Machine-learning estimates, not calculations

1. Sb (0001)/BeAl₂O₄ (100) interface: ML-predicted r²SCAN+rVV10 (remark: this method failed a lab check: a work of adhesion's change between two substrates) work of interfacial separation per unit area 0.56 J/m^2
2. film of cubic CoAl (100) on W (100) [Pm3̄n]: ML-predicted r²SCAN+rVV10 interface separation energy 6.21 J/m^2
3. film of rhombohedral HgIn (011̄2) on tetragonal PbTiO₃ (210): ML-predicted r²SCAN+rVV10 (remark: this method failed a lab check: work of separation) interface separation energy 0.86 J/m^2
4. Fm-3m TaC(100) on P21/c Ba2Bi2O5(011): ML-predicted r²SCAN+rVV10 (remark: this method failed a lab check: work of separation) interface separation energy 1.2 J/m^2
5. film of tetragonal CoGa₃ (111) on rhombohedral Bi₄Se₃ (0001): ML-predicted r²SCAN+rVV10 interface separation energy 0.8 J/m^2
6. film of cubic Ta₃Al₂C (100) on cubic K₂PtCl₆ (100): ML-predicted r²SCAN+rVV10 (remark: this method failed a lab check: work of separation) interface separation energy 1.47 J/m^2
7. film of cubic Pd (111) on cubic GaSb (111)B: ML-predicted r²SCAN+rVV10 (remark: this method failed a lab check: work of separation) interface separation energy 2.98 J/m^2
8. film of cubic V₃Si (110) on hexagonal Nb₂GaC (0001): ML-predicted r²SCAN+rVV10 interface separation energy 4.61 J/m^2
9. film of rhombohedral Ni₃Se₂ (101̄1) on cubic LuMg (100): ML-predicted r²SCAN+rVV10 interface separation energy 2.89 J/m^2
10. film of hexagonal Ho (0001) on TiO₂ (101) [P4₂/mnm]: ML-predicted r²SCAN+rVV10 (remark: this method failed a lab check: work of separation) interface separation energy 3.03 J/m^2
11. Ni (111)/KBr (110) interface: ML-predicted r²SCAN+rVV10 (remark: this method failed a lab check: a work of adhesion's change between two substrates) work of interfacial separation per unit area 0.52 J/m^2
12. film of cubic TbTe (100) on cubic GaN (100): ML-predicted r²SCAN+rVV10 (remark: this method failed a lab check: work of separation) interface separation energy 2.81 J/m^2
13. film of hexagonal CuS (0001) on hexagonal Zr₅Si₃ (101̄0): ML-predicted r²SCAN+rVV10 interface separation energy 4.25 J/m^2
14. film of cubic ScPdSb (110) on hexagonal GaN (112̄0): ML-predicted r²SCAN+rVV10 interface separation energy 1.85 J/m^2
15. film of orthorhombic LaBO₃ (101) on rhombohedral Ba₂BiSbO₆ (112̄0): ML-predicted r²SCAN+rVV10 interface separation energy 0.84 J/m^2
16. film of cubic Na (110) on tetragonal V₃B₂ (110): ML-predicted r²SCAN+rVV10 interface separation energy 1.68 J/m^2
17. film of rhombohedral SrSn₂As₂ (0001) on orthorhombic MoP₂ (021): ML-predicted r²SCAN+rVV10 interface separation energy 1.02 J/m^2
18. film of cubic Co₂MnGa (100) on cubic UO₃ (100): ML-predicted r²SCAN+rVV10 (remark: this method failed a lab check: work of separation) interface separation energy 2.19 J/m^2
19. P4/mmm CoPt(100) on R-3m KNdS2(10-14): ML-predicted r²SCAN+rVV10 (remark: this method failed a lab check: work of separation) interface separation energy 1.64 J/m^2
20. film of hexagonal YCu₅ (101̄0) on rhombohedral B₆O (011̄2): ML-predicted r²SCAN+rVV10 (remark: this method failed a lab check: work of separation) interface separation energy 3.56 J/m^2
21. Pm-3m LuMg(100) on I4/mmm Ba2ZrS4(001): ML-predicted r²SCAN+rVV10 (remark: this method failed a lab check: work of separation) interface separation energy 1.26 J/m^2
22. film of cubic Mo₃Si (100) on monoclinic TaS₃ (101̄): ML-predicted r²SCAN+rVV10 interface separation energy 2.31 J/m^2
23. film of cubic NdSb (100) on cubic YbHg (100): ML-predicted r²SCAN+rVV10 interface separation energy 1.41 J/m^2
24. C2/m TaSb2(10-1) on Im-3m Ra(110): ML-predicted r²SCAN+rVV10 interface separation energy 1.45 J/m^2
25. film of cubic Mo (110) on rhombohedral B₆As (011̄2): ML-predicted r²SCAN+rVV10 (remark: this method failed a lab check: work of separation) interface separation energy 3.94 J/m^2
26. film of cubic ZnTe (110) on hexagonal InN (112̄0): ML-predicted r²SCAN+rVV10 interface separation energy 0.95 J/m^2
27. P43212 SiO2(001) on Cmcm La3TaO7(100): ML-predicted r²SCAN+rVV10 interface separation energy 2.47 J/m^2
28. F-43m YPtSb(110) on R-3m SrNiF6(10-10): ML-predicted r²SCAN+rVV10 interface separation energy 3 J/m^2
29. film of orthorhombic Ru₂Si (100) on rhombohedral KSmS₂ (0001): ML-predicted r²SCAN+rVV10 (remark: this method failed a lab check: work of separation) interface separation energy 0.87 J/m^2
30. P63/mmc Ta2GaC(0001) on P63/mmc Ti3Al(10-10): ML-predicted r²SCAN+rVV10 interface separation energy 4.68 J/m^2
31. film of cubic YRh₂ (100) on monoclinic NbSb₂ (101̄): ML-predicted r²SCAN+rVV10 interface separation energy 2.34 J/m^2
32. film of hexagonal WC (101̄0) on cubic Bi₁₂GeO₂₀ (110): ML-predicted r²SCAN+rVV10 (remark: this method failed a lab check: work of separation) interface separation energy 0.55 J/m^2